Mg13O14 (R-3) was studied in ML-DD-RSH-CAM with spin-orbit coupling, where its predicted energy gap equals 8.63 eV. Within ML-DFT-HSE06, Ti2Mg8Li4Sr3O17 (C2/m) is found to have a predicted energy gap of 4.54 eV. Within ML-DFT-HSE06, Mo2YSe4 (P-1) is found to have a predicted energy gap of 1.17 eV. Li5BrCl4 (R-3m) was studied in ML-GW (G0W0@r2SCAN), where its predicted energy gap equals 8.36 eV.